Source of all values: a machine-learned model estimating the named method's output, not calculations or measurements. Some random noise has been added.

According to estimated DFT-HSE06, the cumulative binding energy for a complex of one vacancy and three Sb and one Al on adjoining lattice sites in diamond-cubic germanium (Fd-3m, no. 227) (remark: all defects neutral) equals 5.4 eV.
The predicted pair binding energy (isolated defects minus complex) for neutral pair from neutral constituents for interstitial C next to interstitial Co in diamond cubic Si (Fd-3m), using estimated DFT-HSE06, is about 1.4 eV.
System: S at an interstitial site attached to a vacancy with four Se on neighbouring lattice sites in diamond cubic Si; functional: estimated DFT-HSE06; attachment energy (one extra neutral interstitial joining a neutral cluster, positive if bound): about 1.08 eV.
For the total complex binding energy (summed formation energies of the neutral constituents minus that of the neutral cluster) for a cluster of three Mg and one Ge substituted next to a vacancy in diamond cubic Si (Fd-3m), the estimated DFT-HSE06 value is about 5.7 eV.
For the interstitial detachment energy (cost of moving the added interstitial far from the cluster, all species neutral) of a monovacancy with three Zn substituted in its first shell in Si-I after capturing one Cr atom in an interstitial position, estimated DFT-HSE06 yields 2.21 eV.
Estimated pairing energy (neutral defects, energy released on pairing) for aluminum at an interstitial site paired with a substitutional boron impurity in diamond cubic elemental silicon (estimated DFT-HSE06): 1.86 eV.
Property: pair binding energy (positive = bound) for neutral pair from neutral constituents; system: an Au–Ni defect pair (Au(i)–Ni(i)) in zinc-blende SiGe (alloy in an ordered configuration); estimated DFT-HSE06 value: 1.1 eV.
In the estimated DFT-HSE06 description of the complex formed by Ba replacing Si and Mn replacing Si (Ba_Si–Mn_Si) in zinc blende Si₀.₅Ge₀.₅ (F-43m, chemically ordered alloy), the binding energy E_b for neutral defects (isolated defects minus complex) is about 0.99 eV.
